Machine-learning estimates, not calculations

## PuBr3-type DyCl₃(010) covered by hexagonal YB₂(11-20)
ML-r2SCAN+rVV10 results
remark: this method failed a lab check: work of separation
work of separation: 0.9 J/m2

## P63/mmc Nb2GaC(0001) on Im-3m W(100)
ML-r2SCAN+rVV10 results
work of separation: 5.31 J/m2

## cubic ZrRh₃(110) covered by tetragonal TaRu(110)
ML-r2SCAN+rVV10 results
work of separation: 5.57 J/m2

## CuZn(110)/W-terminated tungsten carbide-type WC(0001) stack
ML-r2SCAN+rVV10 results
remark: this method has passed no lab check, and failed one on pairs that react
work of separation: 3.91 J/m2

## Fd-3m ZrW2(110) on I4mm BaSrTi2O6(100) [perovskite (110)]
ML-r2SCAN+rVV10 results
remark: this method failed a lab check: work of separation
work of separation: 2.71 J/m2

## Pm-3m LaPb3(100) on Pn-3m Ag2O(110)
ML-r2SCAN+rVV10 results
remark: this method failed a lab check: work of separation
work of separation: 2.92 J/m2

## orthorhombic perovskite KNbO₃(100) covered by face-centered cubic Rh(111)
ML-r2SCAN+rVV10 results
remark: this method failed a lab check: work of separation
work of separation: 0.52 J/m2

## cubic SrS(100) covered by tetragonal BaSe₃(100)
ML-r2SCAN+rVV10 results
work of separation: 0.39 J/m2

## P4/mbm YB4(100) on Fm-3m HoAs(100)
ML-r2SCAN+rVV10 results
work of separation: 1.49 J/m2

## P63/mmc AlTi4N3(0001) on Pca21 HfO2(100)
ML-r2SCAN+rVV10 results
remark: this method failed a lab check: work of separation
work of separation: 2.92 J/m2

## hexagonal MoC(10-10) covered by face-centered cubic Th(100)
ML-r2SCAN+rVV10 results
work of separation: 3.93 J/m2

## cubic CsPbF₃(100) covered by monoclinic TaSe₃(10-2)
ML-r2SCAN+rVV10 results
remark: this method failed a lab check: work of separation
work of separation: 0.41 J/m2

## I4/mcm Zr2Si(101) on P4/mmm NbRu(110)
ML-r2SCAN+rVV10 results
work of separation: 4.45 J/m2

## cubic NiMnSb(111) covered by hexagonal Ti₃Se₄(11-20)
ML-r2SCAN+rVV10 results
work of separation: 1.38 J/m2

## rhombohedral RbTmO₂(0001) covered by inverse perovskite Ti₃InN(111)
ML-r2SCAN+rVV10 results
remark: this method failed a lab check: work of separation
work of separation: 0.47 J/m2

## P-3m1 Nd2O3(0001) on R-3m RbLuS2(0001)
ML-r2SCAN+rVV10 results
work of separation: 0.24 J/m2

## cubic YSe(100) covered by tetragonal YB₄(110)
ML-r2SCAN+rVV10 results
work of separation: 2.1 J/m2

## half-Heusler ZrCoBi(110) covered by orthorhombic FeAl₆(100)
ML-r2SCAN+rVV10 results
remark: this method failed a lab check: work of separation
work of separation: 2.51 J/m2

## tetragonal WSi₂(101) covered by rutile-type IrO₂(110)
ML-r2SCAN+rVV10 results
work of separation: 2.98 J/m2

## tetragonal V₈N(100) covered by tetragonal NbPd₃(101)
ML-r2SCAN+rVV10 results
work of separation: 4.82 J/m2

## scheelite-type CaWO₄(001) covered by β-Co(100)
ML-r2SCAN+rVV10 results
remark: this method failed a lab check: work of separation
work of separation: 1.12 J/m2

## Pm-3m YMg(100) on I4/mmm Cs2HgO2(001)
ML-r2SCAN+rVV10 results
remark: this method failed a lab check: work of separation
work of separation: 0.49 J/m2

## monoclinic Co₂Al₉(101) covered by hexagonal NbAu₂(10-11)
ML-r2SCAN+rVV10 results
work of separation: 3.22 J/m2

## hexagonal AlN(10-10) covered by orthorhombic MgB₇(001)
ML-r2SCAN+rVV10 results
work of separation: 2.58 J/m2

## cubic PbSe(111) covered by hexagonal Hf₂S(0001)
ML-r2SCAN+rVV10 results
remark: this method failed a lab check: work of separation
work of separation: 2.96 J/m2

## zircon-type TaBO₄(110) covered by orthorhombic YGe(001)
ML-r2SCAN+rVV10 results
remark: this method failed a lab check: work of separation
work of separation: 1.35 J/m2

## rhombohedral Ca₂AsI(10-14) covered by cubic TbHg(110)
ML-r2SCAN+rVV10 results
remark: this method failed a lab check: work of separation
work of separation: 1 J/m2

## tetragonal PdS(110) covered by cubic PtSn₂(110)
ML-r2SCAN+rVV10 results
remark: this method failed a lab check: work of separation
work of separation: 1.37 J/m2

## Fm-3m Al(110) on P63/mmc TlInS2(10-12)
ML-r2SCAN+rVV10 results
remark: this method failed a lab check: work of separation
work of separation: 0.98 J/m2

## rhombohedral RbHoO₂(10-11) covered by hexagonal YGa₂(10-11)
ML-r2SCAN+rVV10 results
remark: this method failed a lab check: work of separation
work of separation: 0.87 J/m2

## Li(110)/β-NaFeO2-type LiGaO₂(100) stack
ML-r2SCAN+rVV10 results
remark: this method failed a lab check: a work of adhesion's change between two substrates
work of separation: 2.15 J/m2

## Pm-3m ErMg(110) on P-31m Ta2N(0001)
ML-r2SCAN+rVV10 results
work of separation: 3.76 J/m2